Surrogate-model predictions

diamond-cubic silicon, Nb hopping between interstitial positions, +1 charge state by ML-predicted r²SCAN -> migration barrier 2.02 eV
α-Al2O3 [R-3c], Ag on Al's site next to Ca on Al's site by surrogate HSE -> pairing energy (positive if bound) for (Ag_Al–Ca_Al)^{-2} formed from Ag_Al^{-1} + Ca_Al^{-1} 0.05 eV
monoclinic ZrO2 [P21/c], Mo on Zr's site next to interstitial F by surrogate HSE -> pairing energy (positive if bound) for (Mo_Zr–F_i)^{+2} formed from Mo_Zr^{+2} + F_i^{0} -0.04 eV
monoclinic hafnium oxide, Co at an interstitial site neighboring a Ta substitutional on Hf (Co_i–Ta_Hf) by ML-predicted HSE (remark: shallow levels aren't counted) -> acceptor level (0/-1) below Ec 0.69 eV
fluorite-type cobalt disilicide, vacancy-assisted diffusion of substitutional Ta on Si sites by estimated r²SCAN -> migration barrier 2.26 eV
4H-silicon carbide, Be at an interstitial site neighboring an In substitutional on Si (Be_i–In_Si) by ML-predicted HSE (remark: shallow levels aren't counted) -> transition level (+1/-1) above Ev 2.63 eV
rock-salt magnesium oxide, Mn at an interstitial site neighboring a N substitutional on O (Mn_i–N_O) by ML-HSE -> pairing energy (positive if bound) for neutral defects 3.43 eV
alpha-quartz SiO2 [P3221], Cd on Si's site next to Sr on Si's site by ML-predicted HSE (remark: shallow levels aren't counted) -> donor level (+1/0) below Ec 6.76 eV
wurtzite zinc oxide [P63mc, hexagonal], N at an interstitial site neighboring a Fe substitutional on Zn (N_i–Fe_Zn) by ML-predicted HSE -> pairing energy (positive if bound) for (Fe_Zn–N_i)^{+1} formed from Fe_Zn^{+1} + N_i^{0} 0.72 eV
hexagonal gallium nitride, F at an interstitial site neighboring Be at an interstitial site (F_i–Be_i) by ML-estimated HSE -> pairing energy (positive if bound) for (Be_i–F_i)^{+1} formed from Be_i^{+2} + F_i^{-1} 1.62 eV
zinc-blende GeSi, missing Ge atom neighboring a N substitutional on Ge (V_Ge–N_Ge), an ordered alloy by surrogate HSE (remark: shallow levels aren't counted) -> double acceptor level (-1/-2) above Ev 0.89 eV
hexagonal boron nitride, Na at an interstitial site neighboring a N-on-B antisite (Na_i–N_B) by surrogate HSE -> pairing energy (positive if bound) for (N_B–Na_i)^{+1} formed from N_B^{0} + Na_i^{+1} 0.62 eV
cubic gallium arsenide, Fe at an interstitial site neighboring a N substitutional on As (Fe_i–N_As) by ML-predicted HSE -> pairing energy (positive if bound) for neutral defects 0.16 eV
sinoite (disilicon dinitride oxide), O-on-N antisite neighboring a B substitutional on Si (O_N–B_Si) by surrogate HSE -> pairing energy (positive if bound) for EF at the CBM -1.35 eV
rutile GeO2 [P42/mnm], Ag on Ge's site next to a vacancy of O by ML-predicted HSE -> pairing energy (positive if bound) for (Ag_Ge–V_O)^{+2} formed from Ag_Ge^{0} + V_O^{+2} 1.27 eV
zinc-blende InP [F-43m], B on In's site next to a vacancy of In by ML-predicted HSE -> pairing energy (positive if bound) for (B_In–V_In)^{-1} formed from B_In^{0} + V_In^{-1} 0.2 eV
HZO [Pc, monoclinic], Na substitutional on Zr neighboring a Li substitutional on Hf (Na_Zr–Li_Hf), an ordered alloy by surrogate HSE (remark: shallow levels aren't counted) -> transition level (-4/-6) above Ev 2.39 eV
zinc-blende ZnS, N at an interstitial site neighboring a Hf substitutional on Zn (N_i–Hf_Zn) by surrogate HSE (remark: shallow levels aren't counted) -> donor level (+1/0) below Ec 0.37 eV
C-type yttrium oxide, Zr substitutional on Y neighboring a Fe substitutional on Y (Zr_Y–Fe_Y) by ML-predicted HSE (remark: shallow levels aren't counted) -> double acceptor level (-1/-2) above Ev 5.4 eV
2H-molybdenum disulfide [P63/mmc, hexagonal], Sn substitutional on Mo neighboring a Re substitutional on Mo (Sn_Mo–Re_Mo) by estimated HSE -> pairing energy (positive if bound) for (Re_Mo–Sn_Mo)^{-1} formed from Re_Mo^{+1} + Sn_Mo^{-2} 0.85 eV
rhombohedral lithium tantalate, Sb hopping between interstitial positions, +3 charge state by surrogate r²SCAN -> migration barrier 2.03 eV
beta-gallium oxide, Be substitutional on Ga neighboring a Ba substitutional on Ga (Be_Ga–Ba_Ga) by ML-HSE -> pairing energy (positive if bound) for neutral defects 1.44 eV
bixbyite In2O3 [Ia-3], Ga on In's site next to interstitial C by ML-estimated HSE -> pairing energy (positive if bound) for EF at the CBM 0.7 eV
beta-silicon nitride, Zr substitutional on Si neighboring a P substitutional on Si (Zr_Si–P_Si) by ML-estimated HSE (remark: shallow levels aren't counted) -> triple acceptor level (-2/-3) above Ev 5 eV